Compound, Symmetry, Case, Theory, Remark, Result
SrThPt5Rh5, P6/mmm, (20-21) surface, ML-r2SCAN, -, work function 4.23 eV
Sc3Cu3Ir2Pt, Cmcm, -, ML-r2SCAN, -, estimated band gap 0.00 eV
monolayer GeS on PdTe2, -, -, ML-r2SCAN+rVV10 with HSE06 band edges, this method failed a lab check, electron barrier 1.44 eV
Zn2Al2O5, R3m, -, ML-r2SCAN, -, shear modulus 71 GPa
Ca4V2O9, P-3c1, -, ML-r2SCAN, -, energy of formation -2.98 eV/atom
LiCoPaO4, Imma, -, ML-HSE06, -, estimated band gap 4.00 eV
In0.125Ga0.875N/Cd0.25Zn0.75O on Al0.75Ga0.25N(10−10), -, -, ML-HSE06 + spin-orbit coupling, this method failed a lab check, electron barrier from the first layer into the second -0.56 eV
InAsP (18.75% P)/InGaSb (87.5% In) interface on InAs(001), -, -, ML-HSE06 + spin-orbit coupling, this method failed a lab check, hole barrier from the first layer into the second -0.95 eV
CaMn2In9, P6/mmm, -, ML-r2SCAN, -, estimated band gap 0.00 eV
ordered Ge0.125Si0.875, P-43m, "Co_Ge center, optimal growth conditions for forming the defect", ML-r2SCAN with HSE06 band edges, further charges may be stable, formation energy with Fermi level in mid gap 2.97 eV
bismuth oxide, Pccn, Zr_Bi center, ML-HSE06, further charges may be stable, transition level above valence band (+1/0) 3.22 eV
ScCuSn, P-62m, "neutral V_Sn center, Sn-rich limit", ML-r2SCAN, -, defect formation energy 2.38 eV
CoPt, P21212, -, ML-PBEsol, -, phonon-limited resistivity at 300 K 6.8 μΩ cm
DyRhGe2, Immm, -, ML-r2SCAN, -, energy of formation -0.90 eV/atom
Au6ZnAl5, P4/mmm, -, ML-r2SCAN, -, estimated band gap 0.00 eV
LaHf2P3, P-3m1, -, ML-PBEsol + spin-orbit coupling, -, phonon-limited resistivity at 300 K 19.6 μΩ cm
ordered Sn0.5Ge0.5S, Pmc21, -, ML-r2SCAN, without LO-TO splitting, top optical phonon 321 cm-1
(10-14)-oriented Ag6Y7 surface, R-3m, -, ML-r2SCAN, -, work function 3.13 eV
Nd5AgSe8, I-4, -, ML-HSE06, 4f levels left out, estimated band gap 2.05 eV
Na3Li2BaNbNiAs4, P1, -, ML-r2SCAN+rVV10, -, bulk modulus 42.4 GPa
amorphous Si69Ta31 oxynitride with 10% N, -, -, ML-r2SCAN, a learned potential made the glass, estimated gap with tail states 3.02 eV
LaRh2/AlN(000-1) stack, -, -, ML-r2SCAN, -, interface energy 1.65 J/m²
strontium aluminate, P63, "Sr_i center, optimal growth conditions for forming the defect", ML-r2SCAN with HSE06 band edges, further charges may be stable, formation energy with Fermi level in mid gap -1.39 eV
(114)-oriented LiMgCuGa surface, I-4m2, -, ML-r2SCAN, -, work function 3.63 eV
Ge0.90625Sn0.09375/GaAs0.5625P0.4375 on InP(001), -, -, ML-HSE06 + spin-orbit coupling, this method failed a lab check, electron barrier from the first layer into the second 0.36 eV
Zn2InGa2As3Te2, C2, -, ML-r2SCAN and r2SCAN+rVV10, -, static permittivity 12.9
Hg2In2Se5, R3m, -, ML-HSE06, -, estimated band gap 0.18 eV
(110)-oriented Y2RuIn surface, Fm-3m, -, ML-r2SCAN, -, surface energy 1.07 J/m2
Zr7TiO16, P1, -, ML-r2SCAN, without LO-TO splitting, top optical phonon 762 cm-1
Ba2Sr2BeO5, P-3m1, -, ML-r2SCAN, -, static permittivity 19.6
amorphous Ti60Co33Al7 alloy, -, -, ML-r2SCAN, a learned potential made the glass, formation energy -0.15 eV/atom
Zr2Ga/GaAs(100) stack, -, -, ML-r2SCAN, -, interface energy -0.16 J/m²